compound; symmetry; method; remark; result
ZrVHgPd; Immm, No. 71; ML-r2SCAN; -; shear modulus 44.4 GPa
CsErHgTe3; P21, No. 4; ML-r2SCAN and r2SCAN+rVV10; -; electronic permittivity 6.84
Mn2H8PdC7O12; Cmm2; ML-r2SCAN+rVV10; -; energy of formation -1.01 eV/atom
amorphous In74Mg16W10 oxide; -; ML-r2SCAN+rVV10; a learned potential made the glass; Young's modulus 103 GPa
(10-12) YTa2Ga6 surface; P6/mmm, No. 191; ML-r2SCAN; -; surface energy 1.09 J/m2
GaAs/InxAl1−xAs (x = 0.3125) heterojunction grown on AlP0.6875Sb0.3125(001); -; ML-HSE06 with spin–orbit coupling; this method failed a lab check; electron barrier from the first layer into the second 0.28 eV
(401) ordered CoBSe1.5S1.5 surface; C2/m, No. 12; ML-r2SCAN; -; surface energy 0.33 J/m2
YMgPt2Ga2; P-3m1, No. 164; ML-r2SCAN; -; predicted band gap 0.00 eV